Estimates, from a fitted model

Columns: ML-estimated indentation hardness [HV]; ML-estimated formation enthalpy [eV per atom]; ML-estimated modulus of compression [GPa]; ML-estimated Debye characteristic temperature [K]; ML-estimated highest phonon frequency [wavenumbers]
Ti0.2Zr0.8C 2727 -1.04 221 727 604
Bi1 N1 (P-6m2) 335 0.43 75 235 363
P0.0752WN0.8648 2252 -0.30 378 437 649
Nb2 Pr1 Se1 435 -0.81 106 247 239
Cd4 In5 Rb1 Se12 166 -0.73 27.9 165 242
Ca2 O8 Te3 292 -1.95 35.5 272 755
NiIr3B 860 -0.17 317 324 511
Se4 Si1 Zr1 309 -1.03 34.9 224 479
Hf5 Si3 1223 -0.85 146 354 389
Fe0.603As0.067Se2 203 -0.27 34.1 230 314
Cu5Ge2Se7 248 -0.28 68 254 253
Hf1 V1 Zr1 329 -0.07 100 188 246
Ca4 Nb2 O9 707 -3.27 128 528 777
TaFe1.04Co0.1Te3 214 -0.32 34.8 176 247
Mg2 Ta3 416 0.08 115 280 332
Ta2.37Mn0.63 760 -0.06 217 290 247
Ge3 Rh7 614 -0.43 214 327 282
Nb0.7Ta0.3C 1681 -0.74 312 705 615
Ca1 Ce1 O3 694 -3.56 120 452 592
As2 K1 P1 Zn4 326 -0.40 41.3 257 287
Ta2.36Ge1.64 902 -0.38 206 348 295
K2Ge2O5 365 -2.06 45.6 341 914
Ce1 Cu1 S3 Tb1 309 -1.92 71 287 303
Mg6ZrO8 1030 -3.19 137 736 668